Estimates, from a fitted model

Students should remember that CuSnC₂N₃F₅ has an ML-estimated volume per atom of 15.19 Å³.
ML-estimated volume per atom of Mn₃BH₃O₃F₃ is 10.20 Å³ at RT.